Machine-learning estimates, not calculations

α-Al2O3, Zr at an Al site next to a Cu interstitial | ML-HSE06 (remark: shallow levels aren't counted) | transition level above valence band (+1/0): 6.22 eV
Hf0.5Zr0.5O2 in hafnia's polar orthorhombic form, with Hf and Zr in alternate (001) planes, 1NN complex of a single Y atom replacing Zr with Ba at a site normally held by Zr | ML-HSE06 (remark: shallow levels aren't counted) | thermodynamic +1/0 level above the valence band: 0.65 eV
ZnO, Co in interstitial configuration, q = 0, wurtzite | surrogate r2SCAN | hopping barrier for long-range diffusion: 0.51 eV
GaN, +1 state of mobile interstitial Ni, wurtzite | ML-estimated r2SCAN | long-range migration barrier: 0.77 eV
diamond, Sc(i) carrying total charge +1 | ML-estimated r2SCAN | long-range migration barrier: 2.48 eV
β-Si3N4, nearest-neighbor pair of a Zr_Si substitution and a P atom occupying a Si site | ML-estimated HSE06 (remark: shallow levels aren't counted) | E(+1/-1) − E_VBM: 3.65 eV
monoclinic HfO2, P_Hf-S_O pair | ML-estimated HSE06 (remark: shallow levels aren't counted) | ε(-1/-3) referenced to the valence band edge: 5.02 eV
low quartz (SiO2), extra, interstitial Li atom beside Re replacing a Si atom | ML-predicted HSE06 (remark: shallow levels aren't counted) | ε(+1/0) above the valence band maximum: 4.7 eV
GaSb, Lu(i) carrying total charge +1, zinc-blende | surrogate r2SCAN | migration barrier: 1.45 eV
bixbyite Sc2O3, F atom at an interstitial site in the -1 charge state | surrogate r2SCAN | hopping barrier for long-range diffusion: 1.6 eV
Si, Ru_i(+2), diamond-cubic | ML-HSE06 | hopping barrier for long-range diffusion: 1.44 eV
zinc-blende AlAs, Sr_Al substitutional defect as a nearest neighbour of Zn on the Al sublattice | ML-predicted HSE06 (remark: shallow levels aren't counted) | transition level above valence band (-1/-2): 0.93 eV
4H-SiC (P63mc), complex of selenium replacing a carbon atom and titanium in place of one silicon atom | surrogate HSE06 | binding energy at E_F = mid-gap: 0.73 eV
m-ZrO2, vanadium interstitial neighboring a vacant O site | surrogate HSE06 | E_bind for (Vac_O-vanadium_i)⁰ from Vac_O⁰ + vanadium_i⁰ (positive = bound): 1.21 eV
β-Ga2O3, Cu_Ga-Cu_Ga pair | ML-predicted HSE06 | fixed-charge binding energy (q = +2): 0.43 eV
B1 MgO, Ag on Mg's site next to interstitial N | ML-predicted HSE06 | binding energy (positive if they attract) (between neutral defects): 1.08 eV